Estimates for ideal, clean interfaces

* cubic Si(110)/orthorhombic Ca3GeO(121): ML-r2SCAN+rVV10 work of separation 1.9 J/m^2
* P6/mmm CoSn(0001) on Fm-3m CdF2(110): ML-r2SCAN+rVV10 (remark: this method failed a lab check: work of separation) work of separation 1 J/m^2
* Pnma Ir2Si(001) on Fm-3m ErAs(100): ML-r2SCAN+rVV10 work of separation 2.5 J/m^2
* trigonal Pr2O2Se(0001)/rhombohedral RbDyO2(0001): ML-r2SCAN+rVV10 work of separation 0.2 J/m^2
* scheelite HfGeO4(001)/polar orthorhombic ZrO2(110): ML-r2SCAN+rVV10 work of separation 2.1 J/m^2
* cubic ScSe(100)/cubic V3Si(100): ML-r2SCAN+rVV10 work of separation 1.9 J/m^2
* tetragonal NiF2(100)/orthorhombic Na2PtO2(010): ML-r2SCAN+rVV10 work of separation 1.1 J/m^2
* orthorhombic HfSi2(001)/tetragonal NbP(001): ML-r2SCAN+rVV10 work of separation 3.7 J/m^2
* tetragonal Nb5Si3(101)/face-centered cubic Pd(111): ML-r2SCAN+rVV10 work of separation 4.6 J/m^2
* cubic LaMg2(100)/cubic VN(100): ML-r2SCAN+rVV10 work of separation 1.6 J/m^2
* body-centered cubic K(111)/CuAu-type NbIr(101): ML-r2SCAN+rVV10 work of separation 1.1 J/m^2
* tetragonal Mo5Ge3(100)/cubic BaTe(100): ML-r2SCAN+rVV10 (remark: this method failed a lab check: work of separation) work of separation 1 J/m^2